Machine-learning estimates, not calculations

crystal	symmetry	system	theory	remark	result
wurtzite GaN	P63mc	Cd on Ga's site next to interstitial C	ML-estimated HSE	shallow levels aren't counted	trap level Et − Ev (0/−) 2.47 eV
orthorhombic YF₃ (yttrium trifluoride)	Pnma, No. 62	interstitial sulfur (Sᵢ) diffusion, orthorhombic, -2 charge state	ML-r²SCAN	-	migration barrier 1 eV
Ge (germanium)	-	v_Ge-mediated Cd_Ge diffusion, neutral	surrogate r²SCAN	-	migration barrier 1.2 eV
monoclinic gallium(III) oxide	-	scandium at the gallium position adjacent to a missing gallium atom (ScGa–VGa)	ML-estimated HSE	shallow levels aren't counted	trap level Et − Ev (2−/3−) 2.09 eV